Estimates for ideal, clean interfaces

Formula	Functional	Remark	W_sep [J/m2]
Hf (0001) coating on KTaO₃ (110)	estimated r2SCAN+rVV10	this method failed a lab check: a work of adhesion's change between two substrates	2.29
B2 TiTc (111)/cubic CaF₂ (110) stack	estimated r2SCAN+rVV10	this method failed a lab check: work of separation	1.16
cubic ScPd₃ (110)/fcc Cu (100) stack	estimated r2SCAN+rVV10	-	3.26
P42/mnm ZnF2(110) on Pbam Ca2SnO4(101)	estimated r2SCAN+rVV10	-	1.2